Surrogate-model predictions

[ML-estimated r²SCAN+rVV10] Ir(001) coating on MnP-type PdSi(011) (remark: this method has passed no lab check, and failed one on pairs that react): work of separation (WoS) = 4.43 J/m²
[ML-estimated r²SCAN+rVV10] P4/mmm FePt(001) on I41/a CaWO4(001) (remark: this method failed a lab check: work of separation): work of interfacial separation = 1.52 J/m²
[ML-estimated r²SCAN+rVV10] cubic KBr(100) on half-Heusler NdPdBi(110): work of interfacial separation = 0.47 J/m²
[ML-estimated r²SCAN+rVV10] cubic SrO(100) on monoclinic ZrSe3(101): work of interfacial separation = 0.42 J/m²
[ML-estimated r²SCAN+rVV10] orthorhombic Pt3Ge2(001) on tetragonal TiGa3(101): work of interfacial separation = 2.34 J/m²
[ML-estimated r²SCAN+rVV10] α-Ti3SiC2(0001) on cubic AlAs(111)B (remark: this method failed a lab check: work of separation): work of interfacial separation = 3.55 J/m²
[ML-estimated r²SCAN+rVV10] hexagonal GaN(11-20) on tetragonal MgAs4(101): work of interfacial separation = 1.02 J/m²
[ML-estimated r²SCAN+rVV10] Pd(111) coating on antifluorite-type Na2O(111) (remark: this method failed a lab check: a work of adhesion's change between two substrates): work of separation (WoS) = 0.75 J/m²
[ML-estimated r²SCAN+rVV10] rhombohedral NaInS2(10-14) on cubic ZnSe(110): work of interfacial separation = 0.49 J/m²
[ML-estimated r²SCAN+rVV10] cubic ScSe(100) on TiO2(112) [I4_1/amd] (remark: this method failed a lab check: work of separation): work of interfacial separation = 1.59 J/m²
[ML-estimated r²SCAN+rVV10] P-Ti3AlC(100) on cubic LuS(100): work of interfacial separation = 1.99 J/m²
[ML-estimated r²SCAN+rVV10] cubic Ir(100) on A15 Nb3Au(100): work of interfacial separation = 6.07 J/m²
[ML-estimated r²SCAN+rVV10] B1 HoN(100) on rhombohedral NaHF2(01-12): work of interfacial separation = 0.64 J/m²
[ML-estimated r²SCAN+rVV10] K(110) coating on fluorite-type ThO2(111) (remark: this method failed a lab check: a work of adhesion's change between two substrates): work of separation (WoS) = 0.29 J/m²
[ML-estimated r²SCAN+rVV10] body-centered cubic Mo(110) on rhombohedral MgTiO3(01-12) (remark: this method failed a lab check: work of separation): work of interfacial separation = 1.99 J/m²
[ML-estimated r²SCAN+rVV10] orthorhombic InGaN2(100) [wurtzite (11-20)] on cubic Ge(110): work of interfacial separation = 1.73 J/m²
[ML-estimated r²SCAN+rVV10] tetragonal Pt3Ge(101) on fcc Cu(111): work of interfacial separation = 3.2 J/m²
[ML-estimated r²SCAN+rVV10] tetragonal Nb5Si3(101) on face-centered cubic Pd(111): work of interfacial separation = 4.58 J/m²
[ML-estimated r²SCAN+rVV10] hexagonal WN(0001) on cubic Co2MnSi(111): work of interfacial separation = 5.79 J/m²
[ML-estimated r²SCAN+rVV10] cubic ScPt(110) on tetragonal SnO2(110) (remark: this method failed a lab check: work of separation): work of interfacial separation = 2.36 J/m²
[ML-estimated r²SCAN+rVV10] cubic Ar(110) on orthorhombic Y3TaO7(100): work of interfacial separation = 0.2 J/m²
[ML-estimated r²SCAN+rVV10] Cmcm NiB(111) on I-42d CuGaS2(101) (remark: this method failed a lab check: work of separation): work of interfacial separation = 1.04 J/m²
[ML-estimated r²SCAN+rVV10] trigonal SiO2(10-11) on tetragonal Cu2ZnSiTe4(110): work of interfacial separation = 1.66 J/m²
[ML-estimated r²SCAN+rVV10] hexagonal Be(10-11) on tetragonal TaP(103): work of interfacial separation = 2.58 J/m²
[ML-estimated r²SCAN+rVV10] Ibam Ti6Ge5(011) on P63/mmc LaSeF(10-10) (remark: this method failed a lab check: work of separation): work of interfacial separation = 0.89 J/m²
[ML-estimated r²SCAN+rVV10] Pnma Cr3C2(100) on P6/mmm ScB2(0001): work of interfacial separation = 5.83 J/m²
[ML-estimated r²SCAN+rVV10] P63/mmc Zr3Al3C5(0001) on F-43m BAs(111)A (remark: this method failed a lab check: work of separation): work of interfacial separation = 2.62 J/m²
[ML-estimated r²SCAN+rVV10] tetragonal Pd4Se(100) on tetragonal Si3Ge(110) [diamond structure (100)] (remark: this method failed a lab check: work of separation): work of interfacial separation = 3.93 J/m²
[ML-estimated r²SCAN+rVV10] cubic TiCoSb(100) on tetragonal Ba3TiS5(001): work of interfacial separation = 1.2 J/m²
[ML-estimated r²SCAN+rVV10] cubic LaSe(100) on fluorite-type PtIn2(110): work of interfacial separation = 1.52 J/m²
[ML-estimated r²SCAN+rVV10] I-42m Cu2HgGeS4(110) on Fd-3m La2Zr2O7(110): work of interfacial separation = 0.65 J/m²
[ML-estimated r²SCAN+rVV10] cubic LaRh2(110) on CsCl-type VTc(110): work of interfacial separation = 4.37 J/m²